Rough figures, taken from calculations and perturbed at random

At the approximate HSE06 level, the Mg_Hf–C_O complex in polar orthorhombic HfO₂ [Pca2₁, #29] (remark: C_O–Mg_Hf(-2) has rearranged away from the named sites; the host may rearrange around C_O–Mg_Hf(-2)) shows a (2-/4-) thermodynamic transition level below the conduction band edge of 2.34 eV.